BaAsF6 (R-3m, rhombohedral)
functional: ML-r2SCAN meta-GGA
in-plane (ab) electron effective mass: 4 mₑ

magnesium orthovanadate (Mg3V2O8) (R-3m, rhombohedral)
functional: ML-r2SCAN meta-GGA
in-plane (ab) electron effective mass: 7 mₑ